Rough figures, taken from calculations and perturbed at random.

Question: For orthorhombic YFeO$_{3}$(100) covered by cubic Ar(110), what is the valence offset (film less substrate) in approximate r2SCAN+rVV10 with HSE06 band edges? Answer: -5.11 eV.
For tetragonal Ga$_{2}$Te$_{5}$(101) covered by cubic GaP(110), approximate r2SCAN+rVV10 with HSE06 band edges gives the valence offset (film less substrate) as -0.4 eV.
In the case of Pnma SrH2(001) on C2/c Nb2O5(001), the valence offset (film less substrate) from approximate r2SCAN+rVV10 with HSE06 band edges is about 2.19 eV.
Entry for I4/m CsAgO(110) on Fm-3m KH(110): approximate r2SCAN+rVV10 with HSE06 band edges valence offset (film less substrate) = 0.7 eV.
Our approximate r2SCAN+rVV10 with HSE06 band edges estimate of the valence offset (film less substrate) for zircon-type HfSiO$_{4}$(110) covered by orthorhombic Na$_{2}$PtO$_{2}$(001) is 5.28 eV.
Modelling cubic TbNiSb(110) covered by zinc-blende ZnTe(110) (remark: 4f levels left out) with approximate r2SCAN+rVV10 with HSE06 band edges, one finds that the valence offset (film less substrate) is -0.94 eV.
Q: What is the approximate r2SCAN+rVV10 with HSE06 band edges valence offset (film less substrate) for Pnma Sr2Si(100) on I-42d SiO2(001)? A: 6.99 eV.
This section concerns orthorhombic MgSiN$_{2}$(010) covered by pyrochlore Gd$_{2}$Ti$_{2}$O$_{7}$(100) (remark: 4f levels left out), whose valence offset (film less substrate) in approximate r2SCAN+rVV10 with HSE06 band edges is about -2.0 eV.
For the valence offset (film less substrate) of tetragonal Bi$_{2}$O$_{2}$Se(101) covered by cubic MgSe$_{2}$(100), approximate r2SCAN+rVV10 with HSE06 band edges yields -1.46 eV.
For P42/ncm AuBr(001) on P-3m1 SrZn2As2(10-11), the valence offset (film less substrate) expected from approximate r2SCAN+rVV10 with HSE06 band edges is -1.98 eV.
Q: What is the approximate r2SCAN+rVV10 with HSE06 band edges valence offset (film less substrate) for cubic Gd$_{2}$O$_{3}$(110) covered by orthorhombic GaO$_{2}$H(100) (remark: 4f levels left out)? A: about -1.5 eV.
Method: approximate r2SCAN+rVV10 with HSE06 band edges; property: valence offset (film less substrate); structure: rhombohedral KLuS$_{2}$(10-11) covered by tetragonal NiF$_{2}$(100); value: about -2.87 eV.
In the approximate r2SCAN+rVV10 with HSE06 band edges description of cubic MgAl$_{2}$O$_{4}$(110) covered by γ-Bi$_{2}$MoO$_{6}$(100), the valence offset (film less substrate) is 0.57 eV.
With exchange and correlation described by approximate r2SCAN+rVV10 with HSE06 band edges, the valence offset (film less substrate) for Cm B4C(010) on F-43m YNiSb(110) is about -1.34 eV.
Note on rhombohedral ZnTiO$_{3}$(0001) covered by orthorhombic MgB$_{4}$(100): valence offset (film less substrate) with approximate r2SCAN+rVV10 with HSE06 band edges is 4.36 eV.
